Surrogate-model predictions for materials that may not exist (not simulated directly).

According to ML-r2SCAN meta-GGA, a (0001)-oriented surface of CaZnTeS (R3m, No. 160) has a surface energy of 0.4 J/m².

At the ML-r2SCAN meta-GGA level, a (11-23)-oriented surface of Ga4NSb3 (R3m, No. 160) shows a surface energy of 0.4 J/m².

At the ML-r2SCAN meta-GGA level, a (11-22)-oriented surface of Be3ZnO4 (P-6m2, No. 187) shows a surface energy of 1.4 J/m².

According to ML-r2SCAN+rVV10, a (0001)-oriented surface of BaGeTe2 (R3m, No. 160) has a surface energy of 0.3 J/m².